# A fitted model's guesses for known or invented materials

When a (011̄14)-oriented surface of BaNb₂O₁₁N₂ (No. 167) (from the bulk band edges) is calculated with ML-HSE06, the VBM depth below vacuum is 9.0 eV. When the (110) surface of CdSiAs2 (I-42d) (from the bulk band edges) is calculated with ML-HSE06, the VBM depth below vacuum is 5.3 eV. When a (110)-oriented surface of RhIn₂F₈ (No. 12) (from the bulk band edges) is calculated with ML-r²SCAN, the VBM depth below vacuum is 6.4 eV. When the (10-14) surface of ScSbF6 (R-3) (from the bulk band edges) is calculated with ML-HSE06, the VBM depth below vacuum is 7.9 eV. We ran ML-r²SCAN on the (001) surface of Ca3MgZn3CuO8 (P21/m) (from the bulk band edges) and found that its VBM depth below vacuum is 4.5 eV. We ran ML-r2SCAN+U on a (100)-oriented surface of MnGe₂F₆ (No. 14) (from the bulk band edges) and found that its VBM depth below vacuum is 6.6 eV. We ran ML-r²SCAN on the (210) surface of BaPr2PdO5 (P4/mbm) (from the bulk band edges) (remark: 4f levels left out) and found that its VBM depth below vacuum is 4.3 eV. We ran ML-r²SCAN on a (112̄0)-oriented surface of ScNdO₃ (No. 185) (from the bulk band edges) (remark: 4f levels left out) and found that its VBM depth below vacuum is 5.6 eV. We ran ML-r²SCAN on a (101̄0)-oriented surface of CrBeNd₃S₇ (No. 173) (from the bulk band edges) (remark: 4f levels left out) and found that its VBM depth below vacuum is 4.1 eV. When the (001) surface of NH4C2HO4 (P21/c) (from the bulk band edges) is calculated with ML-r²SCAN, the VBM depth below vacuum is 6.8 eV. We ran ML-HSE06 on the (011) surface of TlCoZrS3 (P21/m) (from the bulk band edges) and found that its VBM depth below vacuum is 5.2 eV. We ran ML-r2SCAN+U on a (110)-oriented surface of HgAgF₄ (No. 140) (from the bulk band edges) and found that its VBM depth below vacuum is 7.7 eV. When a (131̄)-oriented surface of Ca₂Ag₂TeO₆ (No. 12) (from the bulk band edges) is calculated with ML-HSE06, the VBM depth below vacuum is 5.8 eV. When a (001)-oriented surface of CuB₂NH₂Br (No. 2) (from the bulk band edges) is calculated with ML-HSE06, the VBM depth below vacuum is 5.9 eV. When a (112)-oriented surface of SnSrS₃ (No. 62) (from the bulk band edges) is calculated with ML-r2SCAN+rVV10, the VBM depth below vacuum is 6.0 eV. We ran ML-r2SCAN+U on a (221)-oriented surface of Cu₂PbGe₂O₇ (No. 63) (from the bulk band edges) and found that its VBM depth below vacuum is 6.5 eV.